Neural-network predictions for materials that may not exist.

Task: estimate the ML-r2SCAN+rVV10 result for amorphous As21Sb18Ga7Te54 (remark: a learned potential made the glass).
Answer: mean bond length ⟨d⟩ 2.745 angstrom

Task: estimate the ML-r2SCAN+rVV10 result for amorphous Mo82Te18 oxide (remark: a learned potential made the glass).
Answer: mean bond length ⟨d⟩ 1.912 angstrom

Q: What does ML-r2SCAN+rVV10 give for amorphous C50Si36H14 (ρ = 2.319 g/cm³) (remark: a learned potential made the glass)?
A: The mean bond length ⟨d⟩ is 1.871 angstrom.

Task: estimate the ML-r2SCAN+rVV10 result for amorphous 21.2In2O3-41.2ZnO-25.5SnO2-12.1HfO2 (mol%) (remark: a learned potential made the glass).
Answer: mean bond length ⟨d⟩ 2.087 angstrom

Task: estimate the ML-r2SCAN+rVV10 result for amorphous Ga49Se25S26 (remark: a learned potential made the glass).
Answer: mean bond length ⟨d⟩ 2.396 angstrom

Q: What does ML-r2SCAN+rVV10 give for amorphous 46.6HfO2-22.7In2O3-20.9ZnO-9.8SnO2 (mol%) (remark: a learned potential made the glass)?
A: The mean bond length ⟨d⟩ is 2.105 angstrom.

Task: estimate the ML-r2SCAN+rVV10 result for amorphous Ge60Ga12Te21Se7 (remark: a learned potential made the glass).
Answer: mean bond length ⟨d⟩ 2.544 angstrom

Q: What does ML-DFT-r2SCAN give for amorphous Hf92Sr8 (remark: a learned potential made the glass)?
A: The mean bond length ⟨d⟩ is 3.185 angstrom.

Q: What does ML-r2SCAN+rVV10 give for amorphous C79H21 (ρ = 2.724 g/cm³) (remark: a learned potential made the glass)?
A: The mean bond length ⟨d⟩ is 1.495 angstrom.

Task: estimate the ML-r2SCAN+rVV10 result for amorphous 83ZrO2-9.9Sc2O3-7P2O5 (mol%) (remark: a learned potential made the glass).
Answer: mean bond length ⟨d⟩ 2.083 angstrom

Task: estimate the ML-DFT-r2SCAN result for amorphous Ti64Ba36 (remark: a learned potential made the glass).
Answer: mean bond length ⟨d⟩ 3.378 angstrom

Q: What does ML-r2SCAN+rVV10 give for amorphous Si0.76P0.24O0.419N1.134 (remark: a learned potential made the glass)?
A: The mean bond length ⟨d⟩ is 1.713 angstrom.

Task: estimate the ML-r2SCAN+rVV10 result for amorphous 61ZnO-26WO3-10.7K2O-2.3Al2O3 (mol%) (remark: a learned potential made the glass).
Answer: mean bond length ⟨d⟩ 2.162 angstrom

Q: What does ML-r2SCAN+rVV10 give for amorphous H56Al37Mo7 (ρ = 1.973 g/cm³) (remark: a learned potential made the glass)?
A: The mean bond length ⟨d⟩ is 2.117 angstrom.

Q: What does ML-DFT-r2SCAN give for amorphous Zr61P23Si10B6 (remark: a learned potential made the glass)?
A: The mean bond length ⟨d⟩ is 2.967 angstrom.

Q: What does ML-r2SCAN+rVV10 give for amorphous Zr36Bi34Te30 oxide (remark: a learned potential made the glass)?
A: The mean bond length ⟨d⟩ is 2.148 angstrom.

Q: What does ML-r2SCAN+rVV10 give for amorphous C86H14 at 2.505 g/cm³ (remark: a learned potential made the glass)?
A: The mean bond length ⟨d⟩ is 1.466 angstrom.

Task: estimate the ML-r2SCAN+rVV10 result for amorphous 52.2SiO2-24.2In2O3-23.6SnO2 (mol%) (remark: a learned potential made the glass).
Answer: mean bond length ⟨d⟩ 1.951 angstrom

Q: What does ML-DFT-r2SCAN give for amorphous Ni89Ta6Nb5 (remark: a learned potential made the glass)?
A: The mean bond length ⟨d⟩ is 2.514 angstrom.

Task: estimate the ML-r2SCAN+rVV10 result for amorphous 37.3Bi2O3-32.2In2O3-22TiO2-8.5PbO (mol%) (remark: a learned potential made the glass).
Answer: mean bond length ⟨d⟩ 2.185 angstrom

Task: estimate the ML-r2SCAN+rVV10 result for amorphous 59La2O3-41Al2O3 (mol%) (remark: a learned potential made the glass).
Answer: mean bond length ⟨d⟩ 2.278 angstrom

Task: estimate the ML-r2SCAN+rVV10 result for amorphous 67.5TeO2-29.1Nb2O5-3.3Ta2O5 (mol%) (remark: a learned potential made the glass).
Answer: mean bond length ⟨d⟩ 1.960 angstrom

Q: What does ML-r2SCAN+rVV10 give for amorphous 39.5Ga2O3-28.6In2O3-31.9SnO2 (mol%) (remark: a learned potential made the glass)?
A: The mean bond length ⟨d⟩ is 2.028 angstrom.

Q: What does ML-DFT-r2SCAN give for amorphous Zr75Y16C9 (remark: a learned potential made the glass)?
A: The mean bond length ⟨d⟩ is 3.185 angstrom.

Q: What does ML-DFT-r2SCAN give for amorphous Mn78Ta15B7 (remark: a learned potential made the glass)?
A: The mean bond length ⟨d⟩ is 2.700 angstrom.

Task: estimate the ML-r2SCAN+rVV10 result for amorphous 81.7ZnO-13.6SiO2-4.7In2O3 (mol%) (remark: a learned potential made the glass).
Answer: mean bond length ⟨d⟩ 1.958 angstrom

Task: estimate the ML-r2SCAN+rVV10 result for amorphous Zr84Si16 oxide (remark: a learned potential made the glass).
Answer: mean bond length ⟨d⟩ 2.078 angstrom

Task: estimate the ML-r2SCAN+rVV10 result for amorphous 78.8HfO2-21.2Y2O3 (mol%) (remark: a learned potential made the glass).
Answer: mean bond length ⟨d⟩ 2.180 angstrom

Task: estimate the ML-DFT-r2SCAN result for amorphous W61Ni26Ti13 (remark: a learned potential made the glass).
Answer: mean bond length ⟨d⟩ 2.779 angstrom

Q: What does ML-r2SCAN+rVV10 give for amorphous Ge51Ta49 oxide (remark: a learned potential made the glass)?
A: The mean bond length ⟨d⟩ is 1.864 angstrom.

Q: What does ML-r2SCAN+rVV10 give for amorphous 67.5Al2O3-29.1HfO2-3.4Nb2O5 (mol%) (remark: a learned potential made the glass)?
A: The mean bond length ⟨d⟩ is 1.886 angstrom.

Task: estimate the ML-r2SCAN+rVV10 result for amorphous Ga16Zr9Te43Se32 (remark: a learned potential made the glass).
Answer: mean bond length ⟨d⟩ 2.608 angstrom